Surrogate-model predictions

Crystal & Case & Method & Remark & Result \\
\hline
m-HfO2 & Re substituting for Hf as a nearest neighbour of an extra F atom between lattice sites & ML-HSE06 & shallow levels aren't counted & thermodynamic charge transition level (+2/+1) from the valence band 2.08 eV \\
3C-SiC & C atom at an interstitial site next to a Cl_i interstitial & ML-HSE06 & shallow levels aren't counted & location of ε(0/-1) above the valence band edge 1.88 eV \\